Machine-learning estimates for known or invented materials (not calculations).

formula & space group & system & theory & remark & result \\
\hline
film of cubic YAg (110) on orthorhombic AlGaN$_{2}$ (110) [wurtzite (10-10)], lattice match 2 & - & - & ML-r2SCAN+rVV10 with HSE06 band edges & this method failed a lab check & n-SBH 1.8 eV \\
AgAl$_{2}$O$_{4}$ & #11 & 300 K & ML-DFT-r2SCAN & - & phonon thermal conductivity of the isotopically pure crystal 13 W/m·K \\